Surrogate-model predictions

wurtzite GaN (P63mc), vacancy of Ga next to interstitial C
functional: estimated hybrid DFT (HSE06)
binding energy (positive if they attract) (Fermi level at the conduction band's bottom): 2.64 eV

hafnium oxide (HfO₂) (Pca2₁), cobalt at an interstitial site complexed with a strontium dopant on a hafnium site
functional: ML-estimated hybrid DFT (HSE06)
binding energy (positive if they attract) (Sr_Hf(-2) + Co_i(0) → Sr_Hf–Co_i(-2)): 0.44 eV

theta-alumina, fluorine at an interstitial site complexed with a tin dopant on an aluminum site
functional: ML-estimated hybrid DFT (HSE06)
binding energy (positive if they attract) (Sn_Al(+1) + F_i(0) → Sn_Al–F_i(+1)): 0.12 eV

4H-silicon carbide (P6₃mc), scandium dopant on a silicon site complexed with a magnesium dopant on a carbon site
functional: ML-predicted hybrid DFT (HSE06)
binding energy (positive if they attract) (Mg_C(-1) + Sc_Si(-1) → Mg_C–Sc_Si(-2)): 0.09 eV

beta-Ga2O3 (C2/m), Al on Ga's site next to interstitial N
functional: ML-estimated hybrid DFT (HSE06)
binding energy (positive if they attract) (Fermi level at the conduction band's bottom): 0.14 eV

wurtzite aluminum nitride (P6₃mc), zirconium dopant on an aluminum site complexed with a rhenium dopant on an aluminum site
functional: ML-hybrid DFT (HSE06)
binding energy (positive if they attract) (Fermi level at the valence band's top): -1.59 eV